PbCuGe2O6 [Pbca, No. 61] | ML-r2SCAN+U | shear modulus: 36.0 GPa
LaPtAl [Pnma, No. 62] | ML-r2SCAN | shear modulus: 30.4 GPa